Estimates from a network trained on simulations for materials that may not exist (not calculations).

Q: What does ML-r²SCAN+rVV10 with HSE06 band edges give for trigonal SiO$_{2}$ (10$\bar{1}$0) with a monoclinic SrGeO$_{3}$ (10$\bar{1}$) overlayer?
A: The VBO (SrGeO$_{3}$ relative to SiO$_{2}$) is 1.21 eV.

Task: estimate the ML-r²SCAN result for Mg3Ni2Ta3 (Cmcm).
Answer: shear modulus G 43.3 GPa

Q: What does ML-r²SCAN give for Ag1 Ga1 O4 Si1 (I$\bar{4}$, no. 82)?
A: The hole effective mass m$_{h}$* is 6.5 mₑ.

Task: estimate the ML-r²SCAN result for As1 P1 Pd1 (Cc, no. 9).
Answer: hole effective mass m$_{h}$* 0.293 mₑ

Q: What does ML-r²SCAN give for a neutral Nb vacancy in lithium niobate (LiNbO$_{3}$) (R3c, no. 161) (Nb-rich conditions)?
A: The defect formation energy is 14.21 eV.

Task: estimate the ML-r²SCAN result for Fe and Cr on each other's sites in Fe2CrGe (F-43m) (charge: 0).
Answer: close anti-site pair energy -0.10 eV

Q: What does ML-r²SCAN+rVV10 with HSE06 band edges give for the Re (10$\bar{1}$0)–1L-BiOI interface (remark: this method failed a lab check)?
A: The electron injection barrier is -0.52 eV.

Q: What does ML-r²SCAN give for Pb1 Si1 (F$\bar{4}$3m, no. 216) (temperature: 300)?
A: The Tr(κ$_{L}$)/3 of the isotopically pure material at room temperature (BTE, r2SCAN functional) is 36 W/m·K.